Estimates for ideal, clean interfaces

R-3m BaGeF6(11-20) on F-43m InAs(110) was studied in ML-estimated r2SCAN+rVV10, where its work of separation equals 0.24 J/m².
Within ML-estimated r2SCAN+rVV10, Fm-3m Pt(100) on Pm-3m YPd3(100) is found to have a work of separation of 4.89 J/m².
Within ML-estimated r2SCAN+rVV10, P-6m2 LiPd(0001) on P6322 Ni3N(10-11) is found to have a work of separation of 3.02 J/m².
Within ML-estimated r2SCAN+rVV10, a film of hexagonal WB₂ (0001) on monoclinic ZrTe₃ (001) is found to have a work of separation of 1.95 J/m².
Within ML-estimated r2SCAN+rVV10, a film of cubic ZrRu (111) on tetragonal CuGaSe₂ (110) (remark: this method failed a lab check: work of separation) is found to have a work of separation of 2.63 J/m².
a film of cubic LiBr (110) on tetragonal MgF₂ (110) was studied in ML-estimated r2SCAN+rVV10, where its work of separation equals 0.48 J/m².
Within ML-estimated r2SCAN+rVV10, Pm-3m Ni3Si(110) on Pbca HfO2(010) (remark: this method failed a lab check: work of separation) is found to have a work of separation of 2.03 J/m².
a film of rhombohedral PdCoO₂ (011̄5) on tetragonal AlGaAs₂ (100) [zincblende (110)] was studied in ML-estimated r2SCAN+rVV10 (remark: this method failed a lab check: work of separation), where its work of separation equals 2.03 J/m².